Estimates for ideal, clean interfaces

PdGe(101) (Pnma) on a CuI(111)A (F-43m) substrate by ML-predicted r2SCAN+rVV10 (remark: this method failed a lab check: work of separation) → work of separation per unit area 0.8 J/m2
NiSb2(010) (Pnnm) on a TaP(101) (I4_1md) substrate by ML-predicted r2SCAN+rVV10 → work of separation per unit area 1.7 J/m2
TmNiSb(100) (F-43m) on a CaTe(100) (Fm-3m) substrate by ML-predicted r2SCAN+rVV10 → work of separation per unit area 1.5 J/m2
Os(0001) (P6_3/mmc) on an YAg(100) (Pm-3m) substrate by ML-predicted r2SCAN+rVV10 → work of separation per unit area 3.9 J/m2
Pt(111) (Fm-3m) on a Sr2Nb2O7(010) (Cmc2_1) substrate by ML-predicted r2SCAN+rVV10 (remark: this method failed a lab check: work of separation) → work of separation per unit area 0.8 J/m2
P6/mmm MgB2(10-10) on Pnma NiGe(101) by ML-predicted r2SCAN+rVV10 → work of separation per unit area 3.3 J/m2
Ca(111)/B-ended MgB2(10−14) stack by ML-predicted r2SCAN+rVV10 (remark: this method has passed no lab check, and failed one on pairs that react) → interface separation energy 2 J/m2
TiSi(210) (Pnma) on a Ta2Si(101) (I4/mcm) substrate by ML-predicted r2SCAN+rVV10 → work of separation per unit area 3.5 J/m2
ZrSi(010) (Cmcm) on a TlF3(010) (Pnma) substrate by ML-predicted r2SCAN+rVV10 (remark: this method failed a lab check: work of separation) → work of separation per unit area 3.2 J/m2
P6/mmm YCo5(11-21) on Im-3m W(100) by ML-predicted r2SCAN+rVV10 → work of separation per unit area 4.9 J/m2
PrH2(111) (Fm-3m) on a Ba2ZnAs2(110) (Ibam) substrate by ML-predicted r2SCAN+rVV10 (remark: this method failed a lab check: work of separation) → work of separation per unit area 0.6 J/m2
TbAs(100) (Fm-3m) on a SrCaSi(001) (Pnma) substrate by ML-predicted r2SCAN+rVV10 (remark: this method failed a lab check: work of separation) → work of separation per unit area 1 J/m2
LaNi2(111) (Fd-3m) on a Cu2O(111) (Pn-3m) substrate by ML-predicted r2SCAN+rVV10 (remark: this method failed a lab check: work of separation) → work of separation per unit area 2.4 J/m2
Hf(0001) (P6_3/mmc) on an Y6WO12(11-20) (R-3) substrate by ML-predicted r2SCAN+rVV10 (remark: this method failed a lab check: work of separation) → work of separation per unit area 1.8 J/m2
HfSi(001) (Pnma) on a 4H SiC(11-20) substrate by ML-predicted r2SCAN+rVV10 (remark: this method failed a lab check: work of separation) → work of separation per unit area 2.3 J/m2
VIr3(100) (Pm-3m) on a Na3Sb(0001) (P6_3/mmc) substrate by ML-predicted r2SCAN+rVV10 (remark: this method failed a lab check: work of separation) → work of separation per unit area 1.6 J/m2
I-42m V3S(110) on P4/mbm Nb3B2(110) by ML-predicted r2SCAN+rVV10 → work of separation per unit area 4.2 J/m2
Na3As(10-10) (P6_3/mmc) on a ZrSe2(0001) (P-3m1) substrate by ML-predicted r2SCAN+rVV10 → work of separation per unit area 0.5 J/m2
Ba2ZnBi2(110) (Ibam) on a PbS(111) (Fm-3m) substrate by ML-predicted r2SCAN+rVV10 → work of separation per unit area 0.7 J/m2
ZnIn2Se4(001) (I-4) on an AgCl(100) (Fm-3m) substrate by ML-predicted r2SCAN+rVV10 → work of separation per unit area 1 J/m2
Y3Ge5(010) (Fdd2) on a V(100) (Im-3m) substrate by ML-predicted r2SCAN+rVV10 → work of separation per unit area 2.9 J/m2
KMgH3(110) (Pm-3m) on a KSmS2(10-14) (R-3m) substrate by ML-predicted r2SCAN+rVV10 → work of separation per unit area 0.5 J/m2
YB12(111) (Fm-3m) on a BN(111)B (F-43m) substrate by ML-predicted r2SCAN+rVV10 (remark: this method failed a lab check: work of separation) → work of separation per unit area 4.5 J/m2
Ru(10-10) (P6_3/mmc) on a ScGe(001) (Cmcm) substrate by ML-predicted r2SCAN+rVV10 → work of separation per unit area 3.6 J/m2
BaZnF4(010) (Cmc2_1) on a PbBi2S4(001) (Pnma) substrate by ML-predicted r2SCAN+rVV10 → work of separation per unit area 0.3 J/m2
I-42d CdSiAs2(101) on P3121 BaZnO2(01-12) by ML-predicted r2SCAN+rVV10 → work of separation per unit area 0.8 J/m2
P-3m1 Ti2O(01-11) on Fddd TiSi2(111) by ML-predicted r2SCAN+rVV10 → work of separation per unit area 2.8 J/m2
P63/mmc Ti(10-11) on Fm-3m PbSe(110) by ML-predicted r2SCAN+rVV10 (remark: this method failed a lab check: work of separation) → work of separation per unit area 2.3 J/m2
Rh(100) (Fm-3m) on a NbIr3(110) (Pm-3m) substrate by ML-predicted r2SCAN+rVV10 → work of separation per unit area 5.7 J/m2
CaSe(100) (Fm-3m) on a SiO2(100) (P4_12_12) substrate by ML-predicted r2SCAN+rVV10 → work of separation per unit area 1.6 J/m2
Ti2AlC(0001) (P6_3/mmc) on an YRh2(110) (Fd-3m) substrate by ML-predicted r2SCAN+rVV10 → work of separation per unit area 4.4 J/m2
MgCu2(111) (Fd-3m) on a ZnCr2O4(100) (Fd-3m) substrate by ML-predicted r2SCAN+rVV10 (remark: this method failed a lab check: work of separation) → work of separation per unit area 2.8 J/m2